{"formula": "Sn2InSbO6", "sg": "P2_1/c", "xc": "ML-r²SCAN", "r²SCAN bandgap excluding SOC [eV]": 2.18}
{"formula": "Sr3PdSb2", "sg": "Pnma", "xc": "ML-r²SCAN", "r²SCAN bandgap excluding SOC [eV]": 0.36}
{"formula": "In2WO6", "sg": "P321", "xc": "ML-r²SCAN", "r²SCAN bandgap excluding SOC [eV]": 3.06}
{"formula": "HgZn3Se4", "sg": "Pmn2_1", "xc": "ML-r²SCAN", "r²SCAN bandgap excluding SOC [eV]": 1.14}
{"formula": "C17H14IrN3Se", "sg": "P-1", "xc": "ML-r²SCAN", "r²SCAN bandgap excluding SOC [eV]": 1.68}
{"formula": "LaTiO3Br", "sg": "C2/m", "xc": "ML-r²SCAN", "r²SCAN bandgap excluding SOC [eV]": 3.51}
{"formula": "At6Po2O", "sg": "Cm", "xc": "ML-r²SCAN", "r²SCAN bandgap excluding SOC [eV]": 1.15}
{"formula": "Cs3TlZn2Br8", "sg": "P-3m1", "xc": "ML-r²SCAN", "r²SCAN bandgap excluding SOC [eV]": 3.70}
{"formula": "Rb2CuP", "sg": "Cmcm", "xc": "ML-r²SCAN", "r²SCAN bandgap excluding SOC [eV]": 1.22}
{"formula": "YInO3", "sg": "R3c", "xc": "ML-r²SCAN", "r²SCAN bandgap excluding SOC [eV]": 3.24}
{"formula": "GaAl2F9", "sg": "P321", "xc": "ML-r²SCAN", "r²SCAN bandgap excluding SOC [eV]": 7.63}
{"formula": "C19H16ClNO3", "sg": "P2_1", "xc": "ML-r²SCAN", "r²SCAN bandgap excluding SOC [eV]": 3.13}
{"formula": "Sr3Al2Sb4", "sg": "C2/c", "xc": "ML-r²SCAN", "r²SCAN bandgap excluding SOC [eV]": 0.84}
{"formula": "Cs10Rb7Si7SbTe11S14", "sg": "P2_1", "xc": "ML-r²SCAN", "r²SCAN bandgap excluding SOC [eV]": 1.68}
{"formula": "Na2Mo4O13", "sg": "P-1", "xc": "ML-r²SCAN", "r²SCAN bandgap excluding SOC [eV]": 2.83}
{"formula": "Sr3Lu4O9", "sg": "R-3", "xc": "ML-r²SCAN", "r²SCAN bandgap excluding SOC [eV]": 3.75}